Estimated by a model fitted to DFT

* wurtzite AlN (P63mc, no. 186), nickel–vacancy pair moving on the aluminum sublattice, q=-2: ML-predicted DFT (r2SCAN) migration barrier 2.46 eV
* SiC (F-43m), vanadium migration by the interstitial mechanism, 3C, charge 0: ML-predicted DFT (r2SCAN) migration barrier 2.33 eV
* diamond cubic Si (Fd-3m, no. 227), (Zn(Si) + Ag(Si)) complex: estimated hybrid DFT (HSE06) binding energy (positive if they attract) (between neutral defects) 1.8 eV
* zinc-blende InP, (Fe(i) + Be(In)) complex: ML-estimated hybrid DFT (HSE06) (remark: shallow levels aren't counted) transition level above valence band (+1/0) 0.66 eV
* beta-Ga2O3 (C2/m, no. 12), (Cl(i) + Nb(Ga)) complex: ML-estimated hybrid DFT (HSE06) binding energy (positive if they attract) (Nb_Ga(0) + Cl_i(0) → Nb_Ga–Cl_i(0)) 0.81 eV
* diamond-cubic C (Fd-3m, no. 227), S(i) migration, q=-2: ML-DFT (r2SCAN) migration barrier 3.66 eV
* ferroelectric orthorhombic HfO2, (Se(O) + N(O)) complex: ML-estimated hybrid DFT (HSE06) binding energy (positive if they attract) (Fermi level at the host's own trapped hole's level) -3.28 eV
* α-GaN, (Mn(i) + Hf(Ga)) complex: ML-predicted hybrid DFT (HSE06) (remark: shallow levels aren't counted) transition level above valence band (+3/+2) 1.03 eV
* ordered ferroelectric ZrHfO4 (Pc, no. 7), Mn(i) migration, q=+3: ML-estimated DFT (r2SCAN) migration barrier 2.19 eV
* HfSiO4 (I41/amd), As on O's site next to a vacancy of Si: ML-estimated hybrid DFT (HSE06) (remark: shallow levels aren't counted) transition level above valence band (-4/-5) 5.38 eV
* corundum (Al2O3), (Cu(i) + Sc(Al)) complex: surrogate hybrid DFT (HSE06) binding energy (positive if they attract) (Sc_Al(0) + Cu_i(-1) → Sc_Al–Cu_i(-1)) 1.26 eV
* monoclinic ZrO2, (F(i) + Mn(Zr)) complex: surrogate hybrid DFT (HSE06) (remark: shallow levels aren't counted) transition level above valence band (0/-1) 1.6 eV
* diamond-cubic Ge (Fd-3m, no. 227), (Ni(i) + Te(Ge)) complex: estimated hybrid DFT (HSE06) (remark: shallow levels aren't counted) transition level above valence band (+2/+1) 0.68 eV
* BN (F-43m), Mo on B's site next to a vacancy of B: ML-estimated hybrid DFT (HSE06) binding energy (positive if they attract) (Fermi level at the conduction band's bottom) 1.1 eV
* 2H-WSe2, (Ta(W) + La(W)) complex: surrogate hybrid DFT (HSE06) (remark: shallow levels aren't counted) transition level above valence band (+1/0) 0.1 eV